Task: estimate the ML-HSE06 result for KCrP2Se4S3 (No. 5).
Answer: estimated band gap 2.64 eV

Task: estimate the ML-G0W0 with spin-orbit coupling result for Be5NiTe6 (P42/mmc).
Answer: estimated band gap 1.37 eV